{"compound": "tetragonal GaInS4Si", "space_group": "I-4", "system": "V_S[0] defect, sulfur-rich environment", "method": "ML-DFT (r2SCAN)", "energy of formation [eV]": 2.4}